Estimated by a model fitted to DFT

crystal, space group, case, theory, remark, -3/-4 level relative to the VBM [eV]
monoclinic ZrO2, P21/c, V_Zr-Mn_i complex, ML-predicted HSE06, shallow levels aren't counted, 4.97